Machine-learning estimates for materials that may not exist (not simulated directly):

compound, symmetry, case, functional, remark, result
hexagonal PbI2(0001) [4H polytype] on a hexagonal BaAgP(0001) substrate, -, -, ML-r2SCAN+rVV10 with HSE06 band edges, -, valence band step from the substrate to the film -2.55 eV
ZnGeP2, I-42d, "Zn migration by the vacancy mechanism, charge: 2, path: the easiest", ML-HSE06 on a learned potential's paths, -, diffusion barrier 1.51 eV
C14H16Br2PtS2, P-1, -, ML-r2SCAN+rVV10, -, me* 4.4 m₀
cubic SrCl2(110) covered by trigonal CaI2(0001), -, -, ML-r2SCAN+rVV10, this method failed a lab check, ideal work of separation 0.19 J m-2
Li1 Mg1 Sb1, F-43m, -, ML-r2SCAN+rVV10, -, me* 0.32 m₀
a-Se34As33Ge17Al11Te5, -, -, ML-r2SCAN+D3, a learned potential made the glass, predicted band gap excluding tail states 1.53 eV
Hf, P63/mmc, dilute Ge solute, ML-DFT-r2SCAN, -, dissolution energy from the elemental solute -0.63 eV
Br8 Ga2 K1 Rb1, P-1, -, ML-r2SCAN+U+rVV10, -, hole effective mass 5.0 m₀
Ga4FeBiO8, P4/nnc, "(100) surface, from the bulk band edges", ML-DFT-HSE06, -, ionization potential 5.53 eV
P-4m2 Ga2AsP(100) [zincblende (110)] on P63mc GaN(10-10), -, -, ML-r2SCAN+rVV10 with HSE06 band edges, -, valence band step from the substrate to the film 1.46 eV
H2 O15 Zr8, Pmm2, -, ML-DFT-r2SCAN, -, E_f -3.34 eV per atom
BaSr3F8, Pm-3m, Tb on Sr's site, ML-r2SCAN with HSE06 band edges, further charges may be stable; 4f levels left out, (0/1+) defect level above the top of the valence band 8.01 eV